Surrogate-model predictions

At the ML-HSE06 hybrid DFT level, the Mg-W pair (Mg(Hf)–W(Hf)) in hafnium(IV) oxide (space group Pca21, #29) (remark: shallow levels aren't counted) shows a (6−/5−) thermodynamic transition level above the valence band edge of 5.69 eV.